ML estimates for known or invented materials (not calculations):

According to ML-r2SCAN+rVV10 with HSE06 band edges, titanium nitride (001)/barium fluoride (111) has an electron barrier of 1.71 eV.
At the ML-r2SCAN with HSE06 band edges level, the K(Ba) defect in Y2Ba2O5 [C2/m, #12] (remark: further charges may be stable) shows a transition level above valence band (0/-1) of 0.92 eV.
At the ML-r2SCAN level, MoSr2O4(001) surface [Immm, #71] shows an adsorption energy of H2O by r2SCAN of -0.89 eV.
According to ML-r2SCAN+rVV10 with HSE06 band edges, cubic indium phosphide (111)A covered by hexagonal zirconium diboride (0001), coincidence cell 2 (remark: this method failed a lab check) has an electron barrier of 0.44 eV.
At the ML-r2SCAN level, Th35N36(001) surface [P4/mmm, #123] shows a surface energy of 1.08 J/m2.
According to ML-vdW-DF3-opt2, Be2MgTe3 [Cc, #9] has an estimated band gap of 1.99 eV.
According to an ML model of the study of a defect (r2SCAN, against HSE06's band edges, with one trapped carrier's self-interaction removed), the Li(Ca) defect in ScHgAgCaO4 [P2/m, #10] (remark: further charges may be stable) has a defect's formation energy in mid-gap, under the growth that favours it of 0.35 eV.
At the ML-r2SCAN level, MnMo4Nb5 [P4/mmm, #123] shows a shear modulus of 71 GPa.
At the ML-r2SCAN+rVV10 level, Mn3Li2SrB2S9 [P-1, #2] shows a mean lattice thermal conductivity with one isotope of each element at 300 K by the Boltzmann equation in r2SCAN of 1.27 W/(m K).
At the ML-r2SCAN with HSE06's shift level, amorphous Ge40Y35P14Ta11 oxide (remark: a learned potential made the glass; this method failed a lab check) shows an estimated Tauc gap of 5.28 eV.
At the ML-r2SCAN level, Sn2NiMgLa [P4/nmm, #129] shows a shear modulus of 39.5 GPa.
According to ML-r2SCAN+U and HSE06, elpasolite CuNaRb2F6 has an electronic permittivity of 2.33.